At the ML-r²SCAN with hybrid band edges level, Ca₀.₆Hf₀.₄O₁.₄/1L-WS₂ (remark: a learned potential made the glass; this method failed a lab check) shows an electron barrier of 3.11 eV.

At the ML-r²SCAN+rVV10 level, P-4m2 AlInAs2(100) [zincblende (110)] on Fm-3m SnTe(110), fit 2 (remark: this method failed a lab check) shows a work of separation of 0.69 J/m².

At the ML-r²SCAN+rVV10 with HSE06 band edges level, monolayer Bi2Te3 on Ru(11-20) (remark: this method failed a lab check) shows an electron barrier of -0.52 eV.

According to ML-DFT (r2SCAN), Bi4 Sn2 Sr1 V2 [P3m1, #156] has an estimated band gap of 0.00 eV.

According to ML-DFT (PBEsol), Nb1 O2 Sr1(102) [I4/mmm, #139] has a surface energy of 0.97 J/m2.

At the ML-r²SCAN with HSE06's shift level, a-SrO-ZrO₂-Y₂O₃ (molar ratio 75.3:21.6:3.1) (remark: a learned potential made the glass; this method failed a lab check) shows an estimated Tauc gap of 4.52 eV.

At the ML-RPBE level, As2 Ca2 Cu1(010) [C2/m, #12] shows an adsorption energy of H by RPBE of -0.14 eV.

According to ML-r²SCAN+D3, a-Te₅₄S₂₃Sb₁₆Si₇ (remark: a learned potential made the glass) has an estimated gap without tail states of 1.12 eV.

According to ML-r²SCAN+rVV10, a-In₂O₃-Nb₂O₅ (molar ratio 85:15) (remark: a learned potential made the glass) has a Young's modulus of 103 GPa.

According to ML-r²SCAN with HSE06 band edges, an interstitial gold atom (Auᵢ) in Li2 Mg1 Sn1 [P4̄3m, #215] (at the defect's most favorable μ limit) (remark: further charges may be stable) has a formation energy with Fermi level in mid gap of 1.75 eV.

At the ML-r²SCAN+rVV10 level, a Hf (0001) contact to 1L-MoSSe (S side down) shows a unrelaxed work of separation of 3.27 J/m².

According to ML-DFT (r2SCAN), Al in Ir at 500 K has a free energy of segregation to grain boundaries of -0.26 eV.

According to ML-HSE06+SOC, the In₀.₃₁₂₅Ga₀.₆₈₇₅As₀.₈₁₂₅Sb₀.₁₈₇₅/In₀.₉₃₇₅Al₀.₀₆₂₅P heterojunction on a (001) InP substrate (remark: this method failed a lab check) has a hole barrier from the first layer into the second of 0.67 eV.

At the ML-r²SCAN+rVV10 with HSE06 band edges level, Os (0001)/LaInO₃ (010) (orthorhombic perovskite structure) shows an electron barrier of 1.82 eV.

According to ML-DFT (r2SCAN), Ca5 Cd3 O8 [R3̄m, #166] has a mean lattice thermal conductivity with one isotope of each element at 300 K by the Boltzmann equation in r2SCAN of 6.8 W/(m K).

According to ML-r²SCAN with hybrid band edges, Hf₀.₈Y₀.₂O₁.₁₆N₀.₅/1L-WSe₂ (remark: a learned potential made the glass; this method failed a lab check) has an electron barrier of 1.69 eV.

At the ML-DFT (r2SCAN) level, the crystalline Ta₃MoC₄/ZrO₂ interface, with 4.5 O/nm² at the interface (remark: a learned potential made the glass) shows a unrelaxed work of separation of 3.52 J/m².

At the ML-r²SCAN+rVV10 level, a-La₂O₃-SiO₂-BaO (molar ratio 23.5:38.3:38.3) (remark: a learned potential made the glass) shows a Young's modulus of 60 GPa.

At the ML-DFT (r2SCAN) level, C₁₂H₈Cl₅NO [P1̄, #2] (remark: without LO-TO splitting) shows a highest zone-center phonon frequency of 3086 cm-1.

According to ML-DFT (r2SCAN), Ir14 Nb7 Pd8 Rh6 [Immm, #71] has a plasma frequency of 3.67 eV.

At the ML-r²SCAN with HSE06 band edges level, the CdS (101̄0)/RhGa interface (remark: this method failed a lab check) shows an electron barrier of 0.33 eV.

At the ML-DFT (r2SCAN) level, ScPt on InAs(110) shows an interface energy of 0.23 J/m².

According to ML-r²SCAN+rVV10 with HSE06 band edges, interstitial Cs in CsNaS [P4/nmm] (remark: further charges may be stable) has a transition level above valence band (+1/0) of 3.42 eV.

According to ML-r²SCAN and r²SCAN+rVV10, ordered CdTe₀.₂₅S₀.₇₅ [P4̄3m, #215] has a static dielectric constant of 9.6.

According to an ML model of a dielectric-dependent hybrid+SOC, K0.5Ag0.5Nb0.75Sb0.25O3/LaScO3 on SrTiO3(001) (remark: this method failed a lab check) has an electron barrier from the first layer into the second of 3.26 eV.

At the ML-DFT (r2SCAN) level, Cd1 F6 Mg2 [P4₂/mnm, #136] shows an estimated band gap of 5.55 eV.

According to ML-PBEsol+U, Nb3 O14 Rh1 Tl4 [R3̄m, #166] (remark: without LO-TO splitting) has a highest zone-center phonon frequency of 784 cm-1.

At the ML-r²SCAN with HSE06's shift level, a-SiO₂-Ta₂O₅-HfO₂ (molar ratio 72.8:15.6:11.6) (remark: a learned potential made the glass; this method failed a lab check) shows an estimated Tauc gap of 5.29 eV.

At the ML-DFT (r2SCAN) level, SrFeRu2C [P4/mmm] shows a plasma frequency of 2.81 eV.

According to ML-DD-r²SCANH with spin-orbit coupling, Na2Sc2Fe2HgS8 [P2] has an estimated band gap of 2.35 eV.

According to ML-hybrid DFT (HSE06), a substitutional arsenic impurity at the selenium site (As_Se) in Cs1 Ni1 Se3 [P2₁/c, #14] (remark: further charges may be stable) has a transition level above valence band (+1/0) of 0.28 eV.

At the ML-r²SCAN+rVV10 level, Ca1 Pb4 Se5 [P4/nmm, #129] (remark: without LO-TO splitting) shows a highest zone-center phonon frequency of 185 cm-1.